Machine-learning estimates, not calculations

formula & symmetry & system & theory & remark & result \\
\hline
zinc-blende gallium(III) arsenide & - & complex of an interstitial nickel atom and a substitutional rhenium impurity at the gallium site & estimated HSE06 & shallow levels aren't counted & (0/+) thermodynamic transition level above the valence band edge 0.59 eV \\
bixbyite In2O3 & Ia-3 & Zn on In's site next to interstitial Ni & surrogate HSE06 & - & E_b ((Zn_In–Ni_i)^{2+} formed from Zn_In^{0} + Ni_i^{2+}, positive = bound) 0.78 eV \\
garnet Y3Al5O12 & Ia-3d & vacancy-mediated carbon diffusion on the oxygen sublattice, charge state +2 & ML-r²SCAN & - & migration barrier 1.64 eV \\
w-aluminum nitride & - & complex of an interstitial chlorine atom and the nitrogen vacancy & surrogate HSE06 & - & E_b ((V_N–Cl_i)^{2+} formed from V_N^{+} + Cl_i^{+}, positive = bound) 1.12 eV \\